Task: estimate the ML-r2SCAN+U result for Rb2FeF4 (space group I4/mmm).
Answer: elastic constant (C33) 69 GPa

Task: estimate the ML-r2SCAN with HSE06 band edges result for GaP(100) with a Ti3Au overlayer (remark: this method failed a lab check).
Answer: hole barrier 1.24 eV

Q: What does ML-r2SCAN give for tetragonal La2 Mg1 P3 Pt7 (space group I-4m2)?
A: The mean sound speed is 2.40 km/s.

Task: estimate the ML-r2SCAN+rVV10 shifted to the HSE06 gap result for rhombohedral Al1 S8 Sc3 Tl3 (space group R-3m).
Answer: onset of direct absorption at 1 per μm 1.93 eV